Estimates from a network trained on simulations for known or invented materials

I4/mmm Ca4As2O(001) on R-3c Al2O3(01-12); ML-r²SCAN+rVV10; shortest distance across 2.32 Å